Surrogate-model predictions

wurtzite GaN, complex of a N self-interstitial and a C substitutional on N
functional: ML-HSE06
binding energy Eb ((C_N–N_i)⁺⁴ from C_N⁺¹ + N_i⁺³, positive if bound): 3.56 eV